Machine-learning estimates for real and hypothetical materials:

Within an ML model of the study of a defect (r²SCAN, against HSE06's band edges, with one trapped carrier's self-interaction removed), N on Se's site in BeInAl2AsSe3S [P1] (remark: further charges may be stable) is found to have a defect formation energy at mid-gap under the most favorable growth conditions of 2.05 eV.
Within ML-r²SCAN, dilute-limit As incorporation in elemental rhodium is found to have a solution energy relative to the elemental solute of -0.21 eV.
Within ML-r²SCAN+rVV10, C16H12N2O2 [No. 2] is found to have a hole eff. mass of 5.9 m₀.
Within ML-HSE, the (0001) surface plane of AlGeTe3 [No. 148] (from the bulk band edges) is found to have a VBM depth below vacuum of 5.72 eV.